Machine-learning estimates for real and hypothetical materials (not simulated directly)

Q: What does ML-DFT-r2SCAN give for an isolated Mg impurity in molybdenum (Mo)?
A: The solution energy E_sol (elemental solute reference) is 0.80 eV.